Output of a DFT surrogate (not calculations)

Crystal & Theory & Estimated bandgap of the first layer [eV] \\
\hline
Al$_{0.5625}$Ga$_{0.4375}$P/AlAs$_{0.8125}$Sb$_{0.1875}$ heterostructure (substrate: AlP$_{0.9375}$Sb$_{0.0625}$(001)) & ML-HSE06 + spin-orbit coupling & 2.12 \\
InAs$_{0.0625}$P$_{0.9375}$/Zn$_{0.5625}$Mg$_{0.4375}$Se$_{0.125}$Te$_{0.875}$ heterostructure (substrate: InAs(001)) & ML-HSE06 + spin-orbit coupling & 0.95 \\
Zn$_{0.875}$Cd$_{0.125}$Se/Ge heterostructure (substrate: Ge(110)) & ML-HSE06 + spin-orbit coupling & 2.15 \\
Hg$_{0.0625}$Zn$_{0.9375}$Se/Al$_{0.125}$In$_{0.875}$As$_{0.8125}$P$_{0.1875}$ heterostructure (substrate: AlAs$_{0.5625}$P$_{0.4375}$(001)) & ML-HSE06 + spin-orbit coupling & 2.07 \\
Ge$_{0.9375}$Sn$_{0.0625}$/ZnTe heterostructure (substrate: GaAs(001)) & ML-HSE06 + spin-orbit coupling & 0.478 \\
Zn$_{0.3125}$Cd$_{0.6875}$Se/AlAs heterostructure (substrate: AlAs$_{0.6}$Sb$_{0.4}$(001)) & ML-HSE06 + spin-orbit coupling & 1.54 \\
In$_{0.125}$Al$_{0.875}$As$_{0.9375}$Sb$_{0.0625}$/In$_{0.875}$Ga$_{0.125}$As$_{0.0625}$P$_{0.9375}$ heterostructure (substrate: GaAs(001)) & ML-HSE06 + spin-orbit coupling & 1.68 \\
Zn0.5Cd0.5Se/InAs0.0625P0.625Sb0.3125 on InAs(001) & ML-HSE06 + spin-orbit coupling & 1.47 \\
Al$_{0.6875}$Ga$_{0.3125}$P/GaP$_{0.375}$Sb$_{0.625}$ heterostructure (substrate: AlP(001)) & ML-HSE06 + spin-orbit coupling & 2.20 \\
AlAs/GaAs$_{0.375}$P$_{0.625}$ heterostructure (substrate: GaAs(001)) & ML-HSE06 + spin-orbit coupling & 1.98 \\
In$_{0.1875}$Al$_{0.25}$Ga$_{0.5625}$As$_{0.3125}$Sb$_{0.6875}$/In$_{0.75}$Al$_{0.25}$As heterostructure (substrate: In$_{0.875}$Ga$_{0.125}$As(001)) & ML-HSE06 + spin-orbit coupling & 0.79 \\
In$_{0.5}$Al$_{0.5}$P/Al$_{0.0625}$Ga$_{0.9375}$As heterostructure (substrate: GaAs(001)) & ML-HSE06 + spin-orbit coupling & 2.22 \\